Rough figures, taken from calculations and perturbed at random.

The approximate r²SCAN+rVV10 prediction for the unrelaxed work of adhesion of TiN (100)/ML ZrS2 is 0.73 J m-2.
The approximate DFT-r2SCAN prediction for the unrelaxed W_sep of Au3W on amorphous SiO2 (remark: a learned potential made the glass) is about 0.79 J m-2.
For reference, the approximate r²SCAN+rVV10 unrelaxed work of adhesion for Pd (111)/ML PdSe2 is 1.96 J m-2.
For the unrelaxed W_sep for the W3Tc/a-SiO2 interface (remark: a learned potential made the glass), the approximate DFT-r2SCAN value is 2.17 J m-2.
Our approximate r²SCAN+rVV10 estimate of the unrelaxed work of adhesion for monolayer GaTe on Pt3Sn(111) is 0.83 J m-2.
Our approximate DFT-r2SCAN estimate of the unrelaxed W_sep for the Ba3Ti/a-HfSiO4 interface (remark: a learned potential made the glass) is about 2.76 J m-2.
